{"compound": "CaLiMgN3Si", "space_group": "No. 12", "method": "ML-r2SCAN+rVV10", "formation energy [eV per atom]": -1.23}
{"compound": "a-HfO2 with an AlSr metal gate, with 7 interfacial O atoms per nm²", "method": "ML-r2SCAN", "remark": "a learned potential made the glass; this method failed a lab check", "effective work function [eV]": 3.32}
{"compound": "ScNiIn", "space_group": "Pmma", "method": "ML-r2SCAN", "estimated bandgap [eV]": 0.00}
{"compound": "monoclinic CuAl(001) contact on tetragonal BaTiO3(110)", "method": "ML-r2SCAN+rVV10 with HSE06 band edges", "remark": "this method failed a lab check", "Schottky barrier to the conduction band [eV]": 0.03}
{"compound": "AlMn2V(100) surface", "space_group": "No. 225", "method": "ML-r2SCAN", "WF [eV]": 3.80}
{"compound": "LaSc2AgS4O", "space_group": "P1", "method": "ML-HSE06", "ε∞": 6.76}
{"compound": "Ga0.3125In0.6875As/AlP0.5As0.5 heterostructure, pseudomorphic on In0.8125Al0.1875P(001)", "method": "ML-HSE06 + spin-orbit coupling", "remark": "this method failed a lab check", "conduction band lineup (AlAs0.5P0.5 measured from In0.6875Ga0.3125As) [eV]": 0.48}
{"compound": "Al2Mg2Y3", "space_group": "No. 139", "method": "ML-r2SCAN", "K0 [GPa]": 52}